SnInScCl<sub>6</sub> (space group Iba2)
functional: ML-r2SCAN+rVV10
hole effective mass: 1.92 m_e

KZn2AuO4 (space group C2/m), temperature: 300
functional: ML-r2SCAN meta-GGA
isotropic average of the lattice thermal conductivity tensor at room temperature without isotopic disorder (phonon Boltzmann equation, r2SCAN meta-GGA): 9.1 W/m·K